Compound, Space group, Case, Functional, Remark, Result
amorphous In83Ga10Zn7 oxide, -, -, ML-r²SCAN with HSE06's shift, a learned potential made the glass; this method failed a lab check, predicted Tauc gap 2.00 eV
FeSiO4, Cmcm, -, ML-r²SCAN+U, -, shear modulus 63 GPa
Rb3InBr6, P2_1/c, -, ML-HSE06, -, predicted band gap 4.03 eV
Sr2ZrSiO6, I4mm, "Sr diffusion via vacancies, ion charge: 2, path: the easiest", ML-HSE06 on a learned potential's paths, -, migration barrier 3.36 eV
PdCaV2O8, R-3, -, ML-r2SCAN, -, predicted band gap 1.98 eV
Tl3Ga5O12, Ia-3d, "neutral vacancy on the O sublattice (V_O), oxygen-rich environment", ML-r2SCAN, -, formation energy 2.68 eV
Mn3MoSe6(0001) surface, R-3, -, ML-RPBE, -, adsorption energy of H by RPBE 0.40 eV
LaInPb, Fm-3m, -, ML-HSE06, -, predicted band gap 0.00 eV